Ce on Lu's site in CsLuS2 (space group R-3m) was studied in ML-HSE06 (remark: further charges may be stable), where its (+/0) CTL above the VBM equals 1.30 eV.